Approximate values from a learned model for real and hypothetical materials.

1. (111)-oriented monoclinic La<sub>4</sub>Rh<sub>2</sub>Ga surface [Cc, #9]: ML-r2SCAN WF 2.60 eV